| crystal | theory | work per unit area to rigidly separate the interface [J/m^2] |
|---|---|---|
| ML GeSe on a PtTe electrode | ML-r²SCAN+rVV10 | 0.39 |
| ML MoSSe (Se side down) on a Nb(100) electrode | ML-r²SCAN+rVV10 | 2.10 |
| ML ZrSe₂ on an Au(111) electrode | ML-r²SCAN+rVV10 | 0.65 |
| ML HfSe₂ on a CoSi₂(110) electrode | ML-r²SCAN+rVV10 | 0.56 |
| ML MoSSe (Se side down) on a Sc(10-10) electrode | ML-r²SCAN+rVV10 | 2.56 |
| ML PtTe₂ on a CuZn(110) electrode | ML-r²SCAN+rVV10 | 0.96 |
| monolayer MoSSe (S side down) on Pb(100) | ML-r²SCAN+rVV10 | 0.42 |
| ML WSi₂N₄ on a PdTe₂ electrode | ML-r²SCAN+rVV10 | 0.27 |
| ML PtS₂ on a Zr(10-10) electrode | ML-r²SCAN+rVV10 | 6.50 |
| ML MoTe₂ on a PdBi₂ electrode | ML-r²SCAN+rVV10 | 0.35 |
| ML arsenene on a Pd(111) electrode | ML-r²SCAN+rVV10 | 2.00 |
| ML PbI₂ on a Co(10-10) electrode | ML-r²SCAN+rVV10 | 0.58 |
| ML HfS₂ on a Ca₂N electrode | ML-r²SCAN+rVV10 | 2.13 |
| ML PtS₂ on a VSe₂ electrode | ML-r²SCAN+rVV10 | 0.30 |
| monolayer PtTe2 on Pt(100) | ML-r²SCAN+rVV10 | 2.09 |
| ML PtS₂ on a ZrTe₂ electrode | ML-r²SCAN+rVV10 | 0.25 |